Estimates from a network trained on simulations for real and hypothetical materials (not calculations)

We ran ML-r2SCAN with HSE06's shift on amorphous silicon aluminum boron oxynitride (Si0.5Al0.3B0.2O0.839N0.607) (remark: a learned potential made the glass; this method failed a lab check) and found that its estimated Tauc optical gap is 5.3 eV.
When Zr3Nb on amorphous ZrO2 is calculated with ML-r2SCAN meta-GGA (remark: a learned potential made the glass), the unrelaxed Wad is 4.1 J m-2.
When Na2TaNbSe4 (space group P-6m2) is calculated with ML-r2SCAN+rVV10, the estimated E_gap is 0.6 eV.
When the β-Ga2O3/β-(Al0.75In0.25)2O3 interface, strained to β-Al1.5Ga0.5O3 (−201) is calculated with an ML model of a dielectric-dependent hybrid + SOC (remark: this method failed a lab check), the conduction-band edge of β-Al1.5In0.5O3 above that of β-Ga2O3 is 0.9 eV.
We ran ML-r2SCAN+rVV10 on bilayer TaO(OH) (remark: this method failed a lab check) and found that its interfacial work of separation is 0.69 J m-2.
We ran ML-r2SCAN+rVV10 with HSE06 band edges on Ru(10-10)/monolayer phosphorene (remark: this method failed a lab check) and found that its Ec − EF at the interface is 0.6 eV.
When Hg3Th2Na3As7 (space group P-6m2) is calculated with ML-r2SCAN meta-GGA (remark: without LO-TO splitting), the maximum zone-center phonon frequency (no LO-TO splitting) is 237 cm⁻¹.
We ran ML-r2SCAN+rVV10 with HSE06 band edges on a B2 PrMg(100)/orthorhombic BaNb2O6(021) stack (remark: this method failed a lab check; 4f levels left out) and found that its Ec − EF at the interface is 0.2 eV.